Surrogate-model predictions

Within ML-estimated r2SCAN+rVV10, Cd(0001) on top of Mo-terminated A15-type Mo3Si(001) (remark: this method has passed no lab check, and failed one on pairs that react) is found to have a work of separation of 2.21 J/m^2. cubic Ca(111) on a tetragonal In(101) substrate was studied in ML-estimated r2SCAN+rVV10, where its work of separation equals 1.56 J/m^2. Within ML-estimated r2SCAN+rVV10, Fm-3m PtSn2(110) on Fm-3m Na2Se(110) (remark: this method failed a lab check: work of separation) is found to have a work of separation of 0.81 J/m^2. Within ML-estimated r2SCAN+rVV10, hexagonal TaB2(10-11) on a trigonal SrMg2As2(0001) substrate (remark: this method failed a lab check: work of separation) is found to have a work of separation of 1.22 J/m^2.